# Machine-learning estimates (not calculations)

ML-r²SCAN run on YbMgGa (#189), (Ga_Mg + Mg_Ga) defect complex, charge: 0 finished: site-exchange energy for two neighboring atoms = 0.93 eV
ML-DD-RSH-CAM run on ordered Cd₀.₇₅Zn₀.₂₅Te (#215), Co replacing Zn (Co_Zn) (remark: further charges may be stable) finished: charge-state transition level (0/-1) referenced to the VBM = 1.85 eV
ML-PBEsol run on NaInAgBiS₄ (#2), (001) face finished: surface energy σ = 0.34 J/m²
ML-HSE06 run on MgBeO₂ (#33) finished: high-frequency dielectric constant = 2.83
ML-HSE06 + SOC run on Al₀.₅₆₂₅Ga₀.₄₃₇₅As₀.₁₂₅P₀.₈₇₅/In₀.₀₆₂₅Ga₀.₉₃₇₅As₀.₃₁₂₅P₀.₆₈₇₅ heterostructure on a (001) Al₀.₅Ga₀.₅P substrate (remark: this method failed a lab check) finished: conduction-band edge of In₀.₀₆₂₅Ga₀.₉₃₇₅As₀.₃₁₂₅P₀.₆₈₇₅ above that of Al₀.₅₆₂₅Ga₀.₄₃₇₅As₀.₁₂₅P₀.₈₇₅ = 0.32 eV
ML-HSE06 + SOC run on In₀.₇₅Ga₀.₂₅As₀.₂₅P₀.₇₅/Al₀.₂₅Ga₀.₇₅As₀.₆₂₅Sb₀.₃₇₅ heterostructure on a (001) GaAs substrate (remark: this method failed a lab check) finished: valence-band edge of In₀.₇₅Ga₀.₂₅As₀.₂₅P₀.₇₅ above that of Al₀.₂₅Ga₀.₇₅As₀.₆₂₅Sb₀.₃₇₅ = -0.62 eV
ML-r²SCAN run on GdHf₄Ir₅ (#123), (001) face finished: WF = 2.26 eV
ML-r²SCAN run on Si (001) contacted by YPd₃, with Sb segregated at the interface finished: specific interface energy γi = 0.14 J/m²
ML-HSE06 + SOC run on GaSb/Al₀.₆₂₅Ga₀.₃₇₅As₀.₆₂₅Sb₀.₃₇₅ heterostructure on a (110) InAs substrate (remark: this method failed a lab check) finished: conduction-band edge of Al₀.₆₂₅Ga₀.₃₇₅As₀.₆₂₅Sb₀.₃₇₅ above that of GaSb = -0.15 eV
ML-r²SCAN run on UTa₂Al₂₀ (#227), (110) face finished: surface energy σ = 1.37 J/m²
ML-r²SCAN+rVV10 with HSE06 band edges run on film of CsAu (100) (Pm3̄m) on Ge (100) (Fd3̄m), fit 2 finished: valence-band edge of CsAu above that of Ge = -0.99 eV
ML-r²SCAN+rVV10 run on C10H8PtN3O2 (P2/c) finished: effective mass of electrons = 5.0 m₀